Machine-learning estimates, not calculations

With ML-estimated r2SCAN+rVV10, we obtain for Imm2 Cu2GeTe3(010)/P-3m1 SrMg2N2(10-11) (remark: this method failed a lab check: work of separation) a work of separation of 0.67 J/m2.